| Formula | Symmetry | Case | Method | Remark | Result |
|---|---|---|---|---|---|
| omega-phase Ti | - | dilute Bi impurity | ML-DFT (r2SCAN) | - | enthalpy of dissolution of the solute from its elemental form -0.4 eV |
| La$_2$Zn$_6$Ge$_3$ | P$\bar{6}$2m | - | ML-r²SCAN+rVV10 | - | estimated energy gap 0.0 eV |
| β-Al1.5Ga0.5O3/β-AlIn0.5Ga0.5O3 on β-Al0.25In0.5Ga1.25O3(010) | - | - | an ML model of a dielectric-dependent hybrid+SOC | this method failed a lab check | valence-band offset (β-Al$_{1.5}$Ga$_{0.5}$O$_3$ minus β-AlIn$_{0.5}$Ga$_{0.5}$O$_3$) 0.0 eV |
| β-Al$_{0.75}$In$_{0.5}$Ga$_{0.75}$O$_3$–β-InLuO$_3$ heterointerface on β-Al$_{0.25}$Ga$_{1.75}$O$_3$($\bar{2}$01) | - | - | an ML model of a dielectric-dependent hybrid+SOC | this method failed a lab check | conduction-band offset (β-InLuO$_3$ minus β-Al$_{0.75}$In$_{0.5}$Ga$_{0.75}$O$_3$) 0.2 eV |